Predictions of a model fitted to DFT for known or invented materials (not first-principles results):

- Zn12TiGe5O24 [P1]: ML-hybrid DFT (HSE06) predicted band gap 3.9 eV
- Ra3CaOs2O9 [P-3m1]: ML-hybrid DFT (HSE06) predicted band gap 2.3 eV
- W10H10Ta2S3 [P21]: ML-hybrid DFT (HSE06) predicted band gap 0.3 eV
- ScTl2SnSbAs [C2]: ML-hybrid DFT (HSE06) predicted band gap 0.0 eV